Learned estimates of DFT results for materials that may not exist (not calculations)

We ran ML-r2SCAN on a-Al2O3 with a crystalline W3AlC4 metal gate, with 2 O/nm² at the interface (remark: a learned potential made the glass; this method failed a lab check) and found that its effective work function is 4.63 eV.